Neural-network predictions for materials that may not exist (not simulated directly):

1. rhombohedral Pb4TeCl6 [R3]: ML-r2SCAN+rVV10 formation energy -1.21 eV per atom